Estimated by a model fitted to DFT

ML-predicted HSE06 gives Mg on Ga's site next to Na on Ga's site in hexagonal GaN (remark: shallow levels aren't counted) a ε(+1/0) above the valence band maximum of 0.12 eV. ML-estimated HSE06 predicts that a N_Si substitution paired with a Sr_Si substitution in diamond cubic Si [Fd-3m] has a neutral-state association energy of 2.51 eV.